Crystal  Theory  Remark  Work of separation [J/m^2]
bilayer CrTe2  ML-r2SCAN+rVV10  this method failed a lab check  0.509